| Crystal | Symmetry | System | Functional | Remark | Result |
|---|---|---|---|---|---|
| Tl₃AsSe₄(31-1) | C2/m | from the bulk band edges | ML-HSE06 | - | ionization potential 5.07 eV |
| (MgO)₀.₄₆₈(SnO₂)₀.₃₆₃(In₂O₃)₀.₁₂₃(Ga₂O₃)₀.₀₄₇ glass | - | - | ML-r2SCAN+rVV10 | a learned potential made the glass | Young's modulus 125 GPa |
| BaBe₂S₃ | Cmcm | - | ML-r2SCAN | - | ε∞ (r2SCAN) 4.78 |
| V₅Mo₇ | C2/m | - | ML-r2SCAN | - | ħω_p 6.51 eV |
| monolayer WSi2N4 on Sn(101) | - | - | ML-r2SCAN+rVV10 with HSE06 band edges | this method failed a lab check | Schottky barrier to the conduction band 1.09 eV |
| Ba₈ZnIn₂ | C2/m | interchange of one Ba atom and one Zn atom, charge: 0 | ML-r2SCAN | - | total energy change on exchanging the positions of two nearby atoms 1.19 eV |
| Nb₆Mo(10-1) | C2/m | - | ML-r2SCAN | - | surface energy γ 2.56 J m⁻² |
| amorphous Ag66Mg29Zn5 oxide | - | - | ML-r2SCAN | a learned potential made the glass | DC dielectric constant 14.7 |
| Mg2NiBr6 | C2/m | - | ML-r2SCAN+U+rVV10 | - | effective mass (holes) 1.85 m0 |
| Hf₀.₈₉W₀.₁₁O₀.₅₃₉N₁.₀₄₇ glass | - | - | ML-r2SCAN+rVV10 | a learned potential made the glass | density 10.06 g/cm3 |
| amorphous Hf56Al25Zr19 oxide | - | - | ML-r2SCAN with HSE06's shift | a learned potential made the glass; this method failed a lab check | estimated Tauc gap 5.41 eV |
| CaₓPb₁₋ₓSnO₃ (x = 0.5)–SrSnO₃ heterointerface (substrate: Ba₀.₅Sr₀.₅HfO₃(001)) | - | - | an ML model of a dielectric-dependent hybrid with spin–orbit coupling | this method failed a lab check | conduction band offset (SrSnO₃ relative to Ca₀.₅Pb₀.₅SnO₃) -0.30 eV |